Compound & Symmetry & Case & Functional & Remark & Result \\
\hline
SrThS3 & Pnma & neutral Th vacancy, Th-rich & ML-r2SCAN & - & formation energy 9.56 eV \\
ErYAl & I4/mmm & - & ML-r2SCAN & 4f levels left out & predicted band gap 0.00 eV \\
tetragonal intermetallic MgSc$_{7}$Al$_{2}$Ir$_{3}$ & P4/mbm, #127 & - & ML-r2SCAN & - & formation energy -0.71 eV per atom \\
monoclinic intermetallic Cu$_{5}$Ag$_{5}$Au$_{2}$ & C2/m, #12 & - & ML-r2SCAN & - & plasma frequency 7.55 eV \\
melt-quenched amorphous Si$_{0.63}$Mg$_{0.37}$O$_{1.63}$ & - & - & ML-r2SCAN & a learned potential made the glass & formation energy -2.92 eV/atom \\
trigonal intermetallic Zr$_{3}$Mg$_{2}$Sc & P$\bar{3}$m1, #164 & (0001) facet & ML-r2SCAN & - & work function 3.59 eV \\
tetragonal intermetallic Mg$_{2}$InBi & P4/mmm, #123 & - & ML-r2SCAN+rVV10 & - & shear modulus 10.2 GPa \\
NiZrF6 & Fm-3m & - & ML-r2SCAN+U & - & hole mass 16.4 m_e \\
tetragonal Rb$_{3}$ZrTeBrF$_{4}$ & I4mm, #107 & - & ML-SCAN & - & predicted band gap 3.43 eV \\
tetragonal intermetallic LiYScRh & P4mm, #99 & neutral yttrium vacancy ($\mathrm{V_{Y}}$), Y-rich growth conditions & ML-r2SCAN & - & formation energy 2.24 eV \\
orthorhombic BaSi$_{2}$B$_{2}$O$_{8}$ & Pnma, #62 & - & ML-r2SCAN & - & electronic permittivity 2.76 \\
orthorhombic cadmium tellurite & Pna2$_{1}$, #33 & - & ML-r2SCANh & - & electronic permittivity 4.08 \\
triclinic Rb$_{2}$NaUCl$_{6}$ (rubidium sodium uranium chloride) & P$\bar{1}$, #2 & - & ML-r2SCAN+U & - & mean electron effective mass 1.52 electron masses \\
monoclinic SrLaRhGe$_{2}$ (strontium lanthanum rhodium germanide) & C2/m, #12 & - & ML-r2SCAN & - & plasma frequency 2.34 eV \\
orthorhombic Nd$_{7}$GdSi$_{8}$O$_{28}$ & Cmmm, #65 & - & ML-HSE06 & 4f levels left out & predicted band gap 6.06 eV \\
tetragonal intermetallic Sr$_{5}$In$_{4}$Al & P4/mmm, #123 & - & ML-r2SCAN & - & formation energy -0.44 eV per atom \\
Hf2Zr2TiC3Cl2 & C2/m & - & ML-PBEsol & - & formation energy -1.16 eV per atom \\
rhombohedral Mn$_{2}$ZnSb$_{2}$Pd$_{11}$Au$_{3}$ & R$\bar{3}$m, #166 & - & ML-r2SCAN & - & plasma frequency 3.93 eV \\
monoclinic Li$_{4}$CoPdO$_{6}$ (lithium cobalt palladium oxide) & C2, #5 & - & ML-r2SCAN+U & - & mean electron effective mass 6.6 electron masses \\
orthorhombic Ga$_{2}$AlN$_{3}$ (gallium aluminum nitride) & Imm2, #44 & silicon at the aluminum position ($\mathrm{Si_{Al}}$) & ML-HSE06 & further charges may be stable & transition level above valence band (+1/0) 3.73 eV \\
tetragonal ZrTeN$_{2}$ & P4/mmm, #123 & (1 1 0) facet & ML-RPBE & - & adsorption energy of N by RPBE 1.16 eV \\
rhombohedral Sr$_{4}$NbSbO$_{9}$ & R32, #155 & - & ML-r2SCANh & - & electronic permittivity 3.55 \\
tetragonal ScRuIrP$_{2}$ (scandium ruthenium iridium phosphide) & P4/nmm, #129 & - & ML-r2SCAN & - & shear modulus 83 GPa \\
Mg2CrCu3 & P4mm & - & ML-r2SCAN & - & bulk modulus 87 GPa \\
tetragonal CaCrC (calcium chromium carbide) & P4/nmm, #129 & (1 1 0) facet & ML-r2SCAN & - & surface energy 1.05 J/m² \\
tetragonal intermetallic SrZnGd$_{3}$ & I4mm, #107 & (1 0 0) facet & ML-r2SCAN & - & surface energy 0.79 J/m² \\
Cu3TiO4 & C2/m & - & ML-GW (G0W0@r2SCAN) & - & predicted band gap 1.28 eV \\
La2Nd2MnCo2GeO12 & P3m1 & - & ML-HSE06, on the structure from r2SCAN+U & - & electronic permittivity in HSE06 4.93 \\
TiSi2N4 & P4122 & (001) surface, from the bulk band edges & ML-r2SCAN & - & ionization potential 5.51 eV \\
monoclinic Sr$_{2}$FeO$_{4}$ (strontium iron oxide) & P2$_{1}$/c, #14 & 300 K & ML-r2SCAN+U & - & isotopically pure lattice thermal conductivity 1.68 W/(m K) \\
Ag2Ni(CO3)2 & R-3 & - & ML-r2SCAN & - & mean electron effective mass 0.64 electron masses \\
Ti2Be2Se & Pc & - & ML-r2SCAN & - & formation energy -0.59 eV per atom \\